Crystal	Space group	Functional	SOC-induced valence-band spin splitting [meV]
NaLiEr2Cr4O16	I-4m2	ML-r2SCAN with spin–orbit coupling	0.00
Si6H5S3O2	Cm	ML-r2SCAN with spin–orbit coupling	0.08
monoclinic Tl2Pb3I8	C2/m	ML-r2SCAN with spin–orbit coupling	0.00
monoclinic GeN2I2	C2/m	ML-r2SCAN with spin–orbit coupling	0.00
monoclinic RuS2	C2/m	ML-r2SCAN with spin–orbit coupling	0.00
tetragonal CsAg2CuS2	I4/mmm	ML-r2SCAN with spin–orbit coupling	0.00
orthorhombic C12H6N2O4Sr	Pmn2_1	ML-r2SCAN with spin–orbit coupling	0.03
monoclinic SiC2F8	C2	ML-r2SCAN with spin–orbit coupling	0.08
TlCoTeO6	P-31c	ML-r2SCAN with spin–orbit coupling	0.00
tetragonal NaLi2TaO4	I-42m	ML-r2SCAN with spin–orbit coupling	5.48
monoclinic KOsOCl4	C2/m	ML-r2SCAN with spin–orbit coupling	0.00
orthorhombic KSr4(BO3)3	Fmm2	ML-r2SCAN with spin–orbit coupling	0.00
triclinic Li2CrInW4O16	P-1	ML-r2SCAN with spin–orbit coupling	0.00
monoclinic TlGeClF2	P2_1/m	ML-r2SCAN with spin–orbit coupling	0.00
orthorhombic Sr2Al2O5	Ima2	ML-r2SCAN with spin–orbit coupling	0.01
tetragonal PScTi2O8	I-4m2	ML-r2SCAN with spin–orbit coupling	0.00